Surrogate-model predictions

diamond, H on C's site next to Si on C's site by estimated HSE06 -> pair binding energy (H_C(-3) + Si_C(0) → H_C–Si_C(-3)) 1.59 eV
hexagonal BN, nearest-neighbor pair of a P_N substitution and As in place of one B atom by estimated HSE06 -> binding energy in the neutral charge state 1.61 eV
ZrSiO4 (space group I41/amd), La_Zr-Zn_Si complex by estimated HSE06 -> fixed-charge binding energy (q = -2) -0.1 eV
ferroelectric orthorhombic HfO2, nearest-neighbour configuration of Sc substituting for Hf and W occupying one Hf site by estimated HSE06 -> binding energy for Sc_Hf(-1) + W_Hf(0) → Sc_Hf–W_Hf(-1) 0.04 eV
diamond cubic silicon (space group Fd-3m), pair made of substitutional tellurium and the vanadium interstitial by ML-predicted HSE -> E_bind (neutral pair from neutral constituents, positive = bound) 0.98 eV
4H-SiC (space group P63mc), complex formed by Si-site Ti and Si-site vanadium by ML-estimated HSE06 -> binding energy (positive if they attract) (Ti_Si(0) + vanadium_Si(-1) → Ti_Si–vanadium_Si(-1)) 0.19 eV
beta-Ga2O3, Ca on Ga's site next to Ta on Ga's site by estimated HSE06 -> binding energy, neutral complex from neutral partners 3.62 eV
α-GaN, Zn_Ga substitution beside Y at a Ga site by ML-HSE06 -> binding energy, neutral complex from neutral partners 0.12 eV
bixbyite In2O3, Ba_In-C_i complex by ML-estimated HSE06 -> equilibrium binding energy at the host's own trapped hole's level 1.14 eV
zincite (ZnO), Ca on Zn's site next to Te on O's site by ML-estimated HSE06 -> neutral-state association energy -0.1 eV
HfZrO4 (space group Pc), complex of a Se atom occupying an O site and a W_Zr substitution, an ordered alloy by estimated HSE06 -> binding energy when E_F lies at the conduction band's bottom 1 eV
rutile SnO2, beryllium at a tin site paired with bromine in place of one oxygen atom by ML-HSE06 -> E_B (neutral) 3.91 eV
bulk 2H-MoS2, first-neighbour pair formed by one Cl atom in an interstitial position and P at a site normally held by Mo by ML-predicted HSE06 -> pair binding energy (P_Mo(-1) + Cl_i(+1) → P_Mo–Cl_i(0)) 1.29 eV
wurtzite AlN (space group P63mc), single Ni interstitial and Sn substituting for Al side by side by estimated HSE06 -> binding energy when E_F lies at the conduction band's bottom 0.71 eV
α-quartz SiO2 (space group P3221), I on O's site next to interstitial Li by ML-predicted HSE06 -> binding energy (positive if they attract) (between neutral defects) 2.63 eV
ZB InP, Al_In substitution paired with a Fe interstitial by estimated HSE06 -> neutral complex dissociation energy 0.09 eV
sinoite (Si2N2O), Y on Si's site next to interstitial Li by ML-HSE06 -> binding energy (positive if they attract) (Y_Si(0) + Li_i(+1) → Y_Si–Li_i(+1)) 0.71 eV
zinc-blende ZnSe, Sn on Zn's site next to interstitial Mn by estimated HSE06 -> Fermi-level-dependent binding energy at the conduction band's bottom 0.54 eV
zinc-blende GaP (space group F-43m), Sn_Ga-O_i pair by ML-estimated HSE06 -> binding energy (positive if they attract) (Sn_Ga(+1) + O_i(0) → Sn_Ga–O_i(+1)) -0.01 eV
HfSiO4 (space group I41/amd), Ti in place of one Si atom paired with a Cu_i interstitial by ML-HSE06 -> energy lowering upon pairing, Ti_Si(0) + Cu_i(+3) → Ti_Si–Cu_i(+3) 0.38 eV
monoclinic ZrO2, In_Zr-Nb_Zr complex by ML-predicted HSE06 -> pair binding energy (In_Zr(0) + Nb_Zr(+1) → In_Zr–Nb_Zr(+1)) 0.13 eV
germanium, S_Ge-Te_Ge complex by ML-predicted HSE06 -> binding energy (positive if they attract) (Fermi level at the valence band's top) 0.72 eV
θ-Al2O3, Be on Al's site next to P on O's site by ML-predicted HSE06 -> binding energy associated with Be_Al(-1) + P_O(-1) → Be_Al–P_O(-2) -0.37 eV
2H-WS2, Hf_W-Se_S complex by estimated HSE06 -> pair binding energy at total charge -2 -0.03 eV
In0.5Ga0.5As, with In and Ga in alternate (001) planes (the real alloy is mostly random), Si atom occupying an In site beside a Ba_In substitution by estimated HSE06 -> E_B (neutral) 1.12 eV
α-SnO (space group P4/nmm), first-neighbour pair formed by one In atom in place of a host Sn atom and Si at a site normally held by Sn by ML-estimated HSE06 -> binding energy (positive if they attract) (In_Sn(-1) + Si_Sn(0) → In_Sn–Si_Sn(-1)) 0.07 eV
cubic Y2O3, single Ga atom replacing O adjacent to substitutional Ca on the Y site by surrogate HSE06 -> energy lowering upon pairing, Ca_Y(-1) + Ga_O(-1) → Ca_Y–Ga_O(-2) -0.15 eV